Estimates, from a fitted model

# ML-estimated low-frequency dielectric constant; ML-estimated Young's modulus [gigapascals]; ML-estimated rigidity [GPa]; ML-estimated enthalpy of formation from the elements [eV/atom]; ML-estimated T_m [K]
NaI0.97Cl0.03 (Fm-3m, cubic) 7.1 21.4 9 -1.51 917
K2PdO3 8.4 66 25 -1.17 1118
YNbSe4 18.7 60 24 -1.32 1510
Ca2Te3S8 16.4 34.6 14 -0.71 807
SrNbPO2 (I4/mcm, tetragonal) 38.2 162 65 -2.47 1885
Ba3Co0.04Mg0.96Nb2O9 32.9 209 80 -3.23 2139
Ba3As4O13 9.0 71 28 -2.21 1298
Ba2PrVO6 21.0 98 37 -3.20 2016
KY(TeO4)2 11.4 101 39 -1.94 1448
SrLa4SiO9 18.0 131 49 -3.65 2227
GdYCo2O6 17.5 236 90 -2.62 1977
Sr6Na2P2I2O17 10.6 83 33 -2.53 1466
Ag2Mn0.05Cd0.95O4 13.2 102 39 -0.46 1105
MgSnTa2O8 19.5 230 90 -2.84 1942
MnSb2Te2Se2 48.3 32.9 13 -0.33 870
Ge2F2O 13.4 32.6 14 -1.84 586